Output of a DFT surrogate for materials that may not exist (not simulated directly)

We ran ML-r2SCANh on Nb<sub>2</sub>BaRa<sub>2</sub>O<sub>8</sub> [C2/c] and found that its ε<sub>inf</sub> is 3.3.
When Mg<sub>3</sub>Si<sub>2</sub>GeP<sub>4</sub>N<sub>2</sub> [I-42d] is calculated with ML-DFT-r2SCAN, the ε<sub>∞</sub> (r2SCAN) is 7.0.
We ran ML-DFT-HSE06 on W<sub>8</sub>MoS<sub>20</sub> [P2/m] and found that its ε<sub>inf</sub> is 10.
We ran ML-DFT-HSE06 on TiGeVO<sub>6</sub> [P4<sub>2</sub>nm] and found that its ε<sub>inf</sub> is 5.7.
We ran ML-r2SCANh on ordered Ba<sub>0.25</sub>Sr<sub>0.75</sub>ZrO<sub>3</sub> [I4mm] and found that its ε<sub>inf</sub> is 4.1.
When WAlSr<sub>3</sub>N<sub>5</sub> [Cmcm] is calculated with ML-DFT-r2SCAN, the ε<sub>∞</sub> (r2SCAN) is 5.3.
We ran ML-DFT-r2SCAN on BiSbB<sub>6</sub>O<sub>12</sub> [P2] and found that its ε<sub>inf</sub> is 3.2.
When Ca<sub>2</sub>Ge<sub>3</sub>O<sub>8</sub> [Cm] is calculated with ML-r2SCAN+U, the ε<sub>inf</sub> is 3.4.